A fitted model's guesses for real and hypothetical materials.

## LiP3Pd in No. 15
ML-r²SCAN results
hole Fröhlich coupling constant: 0.298

## Sc4N2Te3 in No. 62
ML-r2SCAN+rVV10 and r2SCAN results
hole Fröhlich coupling constant: 0.82

## Na2Al2O(BO3)2 in No. 163
ML-r²SCAN results
hole Fröhlich coupling constant: 12.3

## Ba2La2Sb2Se3O3 in P-1
ML-r2SCAN+rVV10 and r2SCAN results
hole Fröhlich coupling constant: 2.21

## BaGaAlO4 in No. 5
ML-r²SCAN results
hole Fröhlich coupling constant: 9.4

## Sr4Lu4S5O5 in P21
ML-r²SCAN results
hole Fröhlich coupling constant: 3.3

## PtAlNbO6 in No. 82
ML-r²SCAN results
hole Fröhlich coupling constant: 2.64

## NaCa(CO3)(OH) in Pc
ML-r²SCAN results
hole Fröhlich coupling constant: 11.3

## SnMoO4 in No. 88
ML-r²SCAN results
hole Fröhlich coupling constant: 3.4

## RbMg2(BO3)H2 in No. 167
ML-r²SCAN results
hole Fröhlich coupling constant: 8.0

## KLi2BN2 in No. 139
ML-r²SCAN results
hole Fröhlich coupling constant: 5.7

## K2NaTbBr6 in No. 225
ML-r2SCAN+rVV10 and r2SCAN results
hole Fröhlich coupling constant: 9.1

## CaSn(AcO3)2 in No. 148
ML-r²SCAN results
hole Fröhlich coupling constant: 4.8

## K3CrO4F in No. 215
ML-r²SCAN results
hole Fröhlich coupling constant: 13.8

## ZrSnN4 in No. 109
ML-r²SCAN results
hole Fröhlich coupling constant: 1.17

## C4Cl6O7Cu in No. 4
ML-r2SCAN+rVV10 and r2SCAN results
hole Fröhlich coupling constant: 5.7